Surrogate-model predictions for possibly hypothetical materials.

When Ti₃In₃As₂Au in R3m, rhombohedral is calculated with ML-DFT-r2SCAN, the formation energy from the elements is -0.5 eV/atom.
When K₂NiP₂O₇ in P-42₁m, tetragonal is calculated with ML-DFT-r2SCAN, the effective mass (holes) is 13 mₑ.
When NaLaHf₂O₆ in Pmn2₁, orthorhombic is calculated with ML-DFT-r2SCAN, the r2SCAN electronic dielectric constant is 4.3.
When Li2TiF6 in P42/mnm (at 300 K) is calculated with ML-DFT-r2SCAN, the lattice thermal conductivity κ_l in the absence of isotopic disorder is 2.7 W/(m K).